Estimates from a network trained on simulations for materials that may not exist.

When a fcc Cu(111)/monoclinic TaAs₂(100) stack is calculated with ML-r2SCAN+rVV10, the closest atomic contact across the interface is 2.32 Å.

When P42/mnm MgSb2O6(100) on P42/mnm ZnF2(101) is calculated with ML-r2SCAN+rVV10, the closest atomic contact across the interface is 1.92 Å.

When a tetragonal GeO₂(110)/monoclinic ScAl₃N₄(010) [wurtzite (11-20)] stack is calculated with ML-r2SCAN+rVV10, the closest atomic contact across the interface is 1.80 Å.

We ran ML-r2SCAN+rVV10 on P63/mmc Ti2AlC(0001) on Fm-3m Cs2SnCl6(110) and found that its closest atomic contact across the interface is 2.41 Å.

We ran ML-r2SCAN+rVV10 on a cubic TiRu(111)/cubic GaP(110) stack and found that its closest atomic contact across the interface is 2.28 Å.

We ran ML-r2SCAN+rVV10 on R-3c Al2O3(0001) on R-3m NaLuS2(0001) and found that its closest atomic contact across the interface is 2.23 Å.

When a rock-salt KH(100)/cubic MgAl₂O₄(100) stack is calculated with ML-r2SCAN+rVV10, the closest atomic contact across the interface is 1.67 Å.

When P63/mmc Co(0001) on R-3m RbDyO2(0001), fit 2 is calculated with ML-r2SCAN+rVV10, the closest atomic contact across the interface is 3.49 Å.

When a wurtzite-stannite Cu₂ZnSiS₄(010)/trigonal Mg₃Nb₆O₁₁(112̄0) stack is calculated with ML-r2SCAN+rVV10, the closest atomic contact across the interface is 1.96 Å.

We ran ML-r2SCAN+rVV10 on a hexagonal MoS₂(0001)/cubic RuS₂(100) stack and found that its closest atomic contact across the interface is 2.98 Å.

When an α-Ta(100)/monoclinic SrSiO₃(101̄) stack is calculated with ML-r2SCAN+rVV10, the closest atomic contact across the interface is 2.07 Å.

When a tetragonal Bi₂OS₂(001)/cubic TaN(100) stack is calculated with ML-r2SCAN+rVV10, the closest atomic contact across the interface is 2.57 Å.